Calculated results with some random noise added

According to approximate HSE06, a complex of a carbon-on-silicon antisite and silicon-site aluminum (C$_{\mathrm{Si}}$–Al$_{\mathrm{Si}}$) in 4H-silicon carbide has a binding energy (Fermi level at the valence band maximum, energy cost of separating the pair) of -0.03 eV. At the approximate HSE06 level, a complex of a native oxygen interstitial and a native oxygen interstitial (O$_{\mathrm{i}}$–O$_{\mathrm{i}}$) in InGaZnO$_4$ (IGZO) (P2/m, #10) (an ordered alloy) shows a binding energy (Fermi level at the conduction band minimum, energy cost of separating the pair) of -0.06 eV.